These calculated values have been blurred a little, so none is exact.

For the interface between largely disordered CaPt and Al2O3, with 2 O/nm² at the interface (remark: a learned potential made the glass), we find the approximate r2SCAN ideal work of separation with unrelaxed surfaces to be 3.3 J m-2.
Method: approximate r2SCAN; property: ideal work of separation with unrelaxed surfaces; structure: Sr3Sb on amorphous HfO2 (remark: a learned potential made the glass); value: 2.84 J m-2.
Approximate r2SCAN+rVV10 | the Y(0001)/single-layer ZrS3 junction (remark: the sheet didn't stay whole) | work of separation without relaxation | 6.0 J m-2
In approximate r2SCAN, the ideal work of separation with unrelaxed surfaces associated with the interface between largely disordered CaNb and HfO2 (remark: a learned potential made the glass) is 3.23 J m-2.
In the approximate r2SCAN+rVV10 description of the ZrTe2/single-layer WSi2N4 junction, the work of separation without relaxation is 0.5 J m-2.
The work of separation without relaxation that approximate r2SCAN+rVV10 assigns to the ZrSiSe/single-layer MoSe2 junction is about 0.21 J m-2.
In the case of the interface between Ni3Be and HfO2 (remark: a learned potential made the glass), the ideal work of separation with unrelaxed surfaces from approximate r2SCAN is about 2.52 J m-2.
Density functional theory with approximate r2SCAN puts the ideal work of separation with unrelaxed surfaces for crystalline W3AlN4 on amorphous ZrO2 (remark: a learned potential made the glass) at about 2.14 J m-2.
What does approximate r2SCAN+rVV10 give for the work of separation without relaxation of the ZrC(100)/single-layer MoSi2N4 junction? 0.01 J m-2.
Estimated ideal work of separation with unrelaxed surfaces for largely disordered CrHf on amorphous HfSiO4 with 4.5 O/nm² between them (remark: a learned potential made the glass) (approximate r2SCAN): about 2.82 J m-2.
For the interface between IrMn and SiO2 (remark: a learned potential made the glass), we find the approximate r2SCAN ideal work of separation with unrelaxed surfaces to be about 1.12 J m-2.
Method: approximate r2SCAN; property: ideal work of separation with unrelaxed surfaces; structure: the interface between Ru3Ir and SiO2 (remark: a learned potential made the glass); value: 0.97 J m-2.
The approximate r2SCAN ideal work of separation with unrelaxed surfaces for the interface between Al3Ti and Al2O3 (remark: a learned potential made the glass) is about 2.15 J m-2.
When the Sb(01-12)/single-layer PdSe2 junction is treated with approximate r2SCAN+rVV10, the work of separation without relaxation is about 0.23 J m-2.
